Neural-network predictions for materials that may not exist (not first-principles results):

KCoO$_{2}$ [P1]
functional: ML-HSE
estimated electronic band gap E$_{g}$ with SOC included: 2.72 eV

Rb$_{4}$Au$_{2}$SnP [Amm2]
functional: ML-HSE
estimated electronic band gap E$_{g}$ with SOC included: 0.98 eV